Formula & Space group & System & Method & Remark & Result \\
\hline
non-crystalline P10S2Sb11Te77 & - & - & ML-r²SCAN+rVV10 & a learned potential made the glass & Young's modulus 20.3 GPa \\
In0.5Ga0.5As0.9375P0.0625/AlSb heterojunction, pseudomorphic on In0.25Ga0.75As(001) & - & - & ML-HSE06+SOC & this method failed a lab check & electron barrier from In0.5Ga0.5As0.9375P0.0625 into AlSb 0.56 eV \\
NbSe2/ML WS2 junction & - & - & ML-r²SCAN+rVV10 with HSE06 band edges & this method failed a lab check & n-type Schottky barrier 1.75 eV \\
Pd alloyed with Ti (T = 400 K) & - & - & ML-DFT (r2SCAN) & - & grain boundary segregation free energy -0.04 eV \\
hexagonal Au2O2 & P63/mmc & vacancy-mediated Au self-diffusion, ion charge: 1, path: the easiest & ML-HSE06 on a learned potential's paths & - & diffusion barrier 0.83 eV \\
Nb2Pd3 & I4/mmm & - & ML-DFT (PBEsol) & - & rigidity modulus 77 GPa \\
tetragonal CuRhTi2 & P4/mmm & - & ML-DFT (r2SCAN) & - & unscreened plasma frequency 4.34 eV \\
Cu2ScGaO4 & P-3m1 & interstitial N, in the growth that favours it most & ML-r²SCAN with HSE06 band edges & further charges may be stable & formation energy for E_F in the middle of the band gap 4.23 eV \\